Estimates, from a fitted model

For each compound: ML-estimated Debye temperature θ_D [K]; ML-estimated thermal conductivity [W/(m K)]; ML-estimated highest phonon frequency [cm^-1]; ML-estimated modulus of compression [GPa]; ML-estimated formation enthalpy per atom [eV per atom]
Fe$_{0.9}$Ga$_{0.1}$ is 404 22.0 310 140 -0.05
BiPd$_{3}$ is 195 17.1 180 140 -0.29
Ca3Fe2N4 is 431 7.1 770 90 -0.80
Ni$_{5}$ZnSb is 340 31.7 280 150 -0.20
Ca$_{3}$Al$_{2}$P$_{4}$ is 414 3.19 430 61 -1.16
MoGa is 414 24.0 300 180 -0.18
Ba6W6C is 133 2.74 400 35 0.16
Cr$_{0.95}$Mo$_{0.05}$Sb$_{2}$ (P6$_{3}$/mmc) is 285 3.87 250 80 -0.06